Wherever a method is named below, the value is a machine-learned estimate of what it would give, not a calculation or measurement. Some random noise has been added.

The complex binding energy (sum of the two neutral formation energies minus that of the neutral pair) that estimated HSE06 assigns to SiGe, ordered as zinc blende (the real alloy is random) with F at an interstitial site sitting right next to the Se_Si substitutional defect is 1.44 eV.
This section concerns germanium containing the Re-on-Ge substitution and one N atom in an interstitial position as nearest neighbours, whose pairing energy (isolated neutral defects minus neutral pair, positive if bound) in estimated HSE06 is about 2.7 eV.
The value we adopt for the estimated r2SCAN dopant segregation energy (best interface site relative to the semiconductor interior, negative if the interface is preferred) of the amorphous Zr0.9Al0.1O1.95/Si(001) interface with the Sc interstitial (remark: an idealized interface; a learned potential made the glass) is -2.9 eV.
Estimated HSE06 pairing energy (isolated neutral defects minus neutral pair, positive if bound) for a single O vacancy and S at an interstitial site side by side in monoclinic HfO2: 7.6 eV.
As for the P_As substitutional defect next to Sr on the Ga sublattice in InGaAs2 (P-4m2), the association energy (energy released on pairing, with all species neutral) with estimated HSE06 comes out at 0.89 eV.
The estimated HSE06 number for the binding energy (separated minus paired, all defects neutral) of orthorhombic Si2N2O containing Li on the N sublattice and a vacancy on the O sublattice as nearest neighbours is about 2.6 eV.
In estimated r2SCAN, the segregation energy (energy change on moving the dopant from inside the semiconductor to its most stable interface site) associated with one S atom in an interstitial position placed at the Pt2Si (ThH2 type)-on-Si(111) interface (remark: an idealized interface) is -0.36 eV.
Estimated total cluster binding energy for a cluster of three As and one C substituted next to a vacancy in silicon (remark: all defects neutral) (estimated HSE06): about 6.27 eV.
With exchange and correlation described by estimated r2SCAN, the dopant segregation energy (best interface site relative to the semiconductor interior, negative if the interface is preferred) for the Rh/SiGe(001) interface with a single Te atom replacing Si (remark: an idealized interface) is -2.1 eV.
Turning to interstitial Al attached to a vacancy decorated with one S on adjacent substitutional sites in silicon, the estimated HSE06 incremental binding energy (separate cluster and interstitial minus the combined complex, all neutral) amounts to about 5.5 eV.
For a single Au interstitial located at the Ge(111)/ZrGe (FeB type) boundary (remark: an idealized interface), estimated r2SCAN gives the segregation energy (energy change on moving the dopant from inside the semiconductor to its most stable interface site) as about -1.4 eV.
For the nearest-neighbour pair of the W_Si substitutional defect and substitutional Co in silicon, the pair binding energy (neutral charge states, negative if unbound) at the estimated HSE06 level of theory is 1.3 eV.
Going by estimated HSE06, the pairwise binding energy for the N-on-S substitution adjacent to an extra Na atom between lattice sites in MoS2 (P63/mmc) (remark: all defects neutral) should be 2.1 eV.
Turning to the first-neighbour pair formed by substitutional Mn on the Ge site and the Au_Si substitutional defect in SiGe (F-43m), the estimated HSE06 pairing energy (isolated neutral defects minus neutral pair, positive if bound) amounts to about 0.6 eV.
For reference, the estimated r2SCAN segregation energy (best interface site versus semiconductor bulk, negative values favour pile-up) for Sb on a host lattice site at the interface of Si(001) with an overlayer of W (remark: an idealized interface) is -0.67 eV.
